Surrogate-model predictions (not first-principles results):

Calculations on a neutral Si vacancy in Tl₂Si₃O₉ [P6₃/m] (Si-rich conditions) with ML-r2SCAN yield a formation energy E_f of 13.02 eV.
With ML-r2SCAN, we obtain for La₄Ta₂C₃ [R3̄m] an electron-phonon resistivity at 300 K of 70 μΩ-cm.
Calculations on Sn₇TeAs₂N₄ [C2/c] with ML-r2SCAN yield a shear modulus of 23.8 GPa.
With ML-HSE06, we obtain for Ba2RaY2Cu2PtO10 [C2/m] an estimated electronic band gap of 3.45 eV.